Estimated by a model fitted to DFT

Crystal, Space group, Case, Theory, Remark, Trap level E_t − E_v (3+/2+) [eV]
InGaZnO4, P2/m, "Ge on Zn's site next to W on Zn's site, an ordered alloy", estimated HSE06, shallow levels aren't counted, 2.72